Estimates from a network trained on simulations for materials that may not exist (not simulated directly)

ML-HSE06 hybrid DFT run on Zr2SnGe3O12 [P-4] finished: predicted bandgap energy = 5.1 eV
ML-r2SCAN meta-GGA run on Nb [Im-3m], silver dissolved at low concentration finished: dissolution energy from the elemental solute = 0.7 eV
ML-r2SCAN meta-GGA run on RuIrGa3 [I4mm] finished: E_f = -0.4 eV atom⁻¹
ML-r2SCAN with HSE06's shift run on glassy GaSnSiOx (Ga:Sn:Si = 52:32:16) (remark: a learned potential made the glass; this method failed a lab check) finished: predicted Tauc bandgap E_g = 3.1 eV
ML-r2SCAN+rVV10 run on In2PaBr6 [P1] finished: hole effective mass = 23 m_0
ML-r2SCAN with HSE06's shift run on glassy TaAlBOx (Ta:Al:B = 88:8:4) (remark: a learned potential made the glass; this method failed a lab check) finished: predicted Tauc bandgap E_g = 4.7 eV
ML-r2SCAN+rVV10 run on Cs7O2Br3 [I4/mmm] finished: hole effective mass = 1.6 m_0
ML-r2SCAN+rVV10 run on MgSb2 [P2_1/m] finished: hole effective mass = 0.4 m_0
ML-r2SCAN with HSE06's shift run on glassy Mg–Ge–Se (26 at.% Mg, 39 at.% Ge and 35 at.% Se) (remark: a learned potential made the glass; this method failed a lab check) finished: predicted Tauc bandgap E_g = 1.2 eV
ML-r2SCAN meta-GGA run on amorphous Fe62Ge32Zr6 (remark: a learned potential made the glass; the modulus is about 15% above a fully relaxed glass's) finished: tensile modulus = 117 GPa
ML-r2SCAN+rVV10 with HSE06 band edges run on magnesium chloride (0001)/magnesium aluminate (111) heterointerface, lattice match 2 finished: hole barrier from MgCl2 into MgAl2O4 = -3.7 eV
ML-r2SCAN+rVV10 run on manganese bismuth (10-10)/molybdenum trioxide (100) junction (remark: this method failed a lab check) finished: interfacial work of separation = 0.7 J m⁻²
ML-r2SCAN meta-GGA run on NaMg4(AsO4)3 [I-42d] finished: high-frequency dielectric constant = 2.9
ML-r2SCAN meta-GGA run on AsTeI [P-4m2] finished: bulk elastic modulus = 15 GPa
ML-r2SCAN+rVV10 with HSE06 band edges run on BST50 (100) [perovskite (110)] with an aluminum (111) overlayer (remark: this method failed a lab check) finished: barrier height Φ_Bn = 0.1 eV
ML-r2SCAN with HSE06's shift run on amorphous Hf51Zr39Nb10 oxide (remark: a learned potential made the glass; this method failed a lab check) finished: predicted Tauc bandgap E_g = 4.6 eV
ML-r2SCAN with HSE06's shift run on amorphous La68Al13Ta12Ti7 oxide (remark: a learned potential made the glass; this method failed a lab check) finished: predicted Tauc bandgap E_g = 4.9 eV
ML-HSE06 with spin–orbit coupling run on Ga0.625In0.375As/Al0.625Ga0.375As0.6875Sb0.3125 (substrate: GaAs(110)) (remark: this method failed a lab check) finished: hole barrier from In0.375Ga0.625As into Al0.625Ga0.375As0.6875Sb0.3125 = 0.0 eV
ML-r2SCAN+rVV10 run on CsIr4Al3P [P4/nmm], (001) surface finished: surface energy γ = 0.2 J m⁻²
ML-r2SCAN meta-GGA run on Nb6InSi [Pm-3] finished: modulus of rigidity = 51 GPa
ML-r2SCAN+rVV10 with HSE06 band edges run on 1L phosphorene supported on cadmium (0001) (remark: this method failed a lab check) finished: barrier height Φ_Bn = 0.3 eV
ML-r2SCAN meta-GGA run on amorphous Se50Y31La19 oxide (remark: a learned potential made the glass) finished: formation energy per atom = -2.5 eV atom⁻¹
ML-r2SCAN+rVV10 run on two-layer ZrI2 slab (remark: this method failed a lab check) finished: work of adhesion = 0.25 J m⁻²
ML-r2SCAN meta-GGA run on (001) CaGa2S4 surface [Pnma] finished: surface energy γ = 0.4 J m⁻²